Surrogate-model predictions

monoclinic TaSe3(10-1)/cubic PtAl(111) interface / ML-estimated r²SCAN+rVV10 / separation work: 0.9 J/m^2
I-42d CuAlS2(101) on P21/m HfSe3(001) / ML-estimated r²SCAN+rVV10 / separation work: 0.3 J/m^2
Nb(110) on Ta-ended TaN(10−12) (tungsten carbide structure) / ML-estimated r²SCAN+rVV10 (remark: this method has passed no lab check, and failed one on pairs that react) / ideal work of separation (W_sep): 4 J/m^2
rhombohedral FeBO3(0001)/tetragonal SnO2(100) interface / ML-estimated r²SCAN+rVV10 / separation work: 0.5 J/m^2